## a-HfO2 with a largely disordered ZrPt overlayer, with 4.5 interfacial O atoms per nm²
ML-r²SCAN results
remark: a learned potential made the glass; this method failed a lab check
effective work function: 3.8 eV

## a-HfSiO4 with a crystalline LuN overlayer, with 2 interfacial O atoms per nm²
ML-r²SCAN results
remark: a learned potential made the glass; this method failed a lab check
effective work function: 4.6 eV

## a-Al2O3 with a NbV overlayer
ML-r²SCAN results
remark: a learned potential made the glass; this method failed a lab check
effective work function: 3.8 eV

## crystalline Ni3Mo on amorphous HfSiO4 with 2 O/nm² between them
ML-r²SCAN results
remark: a learned potential made the glass; this method failed a lab check
effective work function: 4.9 eV

## AlPb on amorphous HfSiO4
ML-r²SCAN results
remark: a learned potential made the glass; this method failed a lab check
effective work function: 4.1 eV

## largely disordered PbZr on amorphous HfSiO4 with 2 O/nm² between them
ML-r²SCAN results
remark: a learned potential made the glass; this method failed a lab check
effective work function: 4.1 eV

## a-Al2O3 with an Al3Ir overlayer
ML-r²SCAN results
remark: a learned potential made the glass; this method failed a lab check
effective work function: 3.7 eV

## a-HfO2 with a crystalline Ca3Ir overlayer, with 4.5 interfacial O atoms per nm²
ML-r²SCAN results
remark: a learned potential made the glass; this method failed a lab check
effective work function: 3.4 eV

## a-Al2O3 with a largely disordered La overlayer
ML-r²SCAN results
remark: a learned potential made the glass; this method failed a lab check
effective work function: 3.4 eV

## a-HfSiO4 with a Mn3Ta overlayer
ML-r²SCAN results
remark: a learned potential made the glass; this method failed a lab check
effective work function: 4.2 eV

## a-HfO2 with a largely disordered BiZr overlayer
ML-r²SCAN results
remark: a learned potential made the glass; this method failed a lab check
effective work function: 3.6 eV

## a-HfO2 with a crystalline Mo3VC4 overlayer
ML-r²SCAN results
remark: a learned potential made the glass; this method failed a lab check
effective work function: 4.4 eV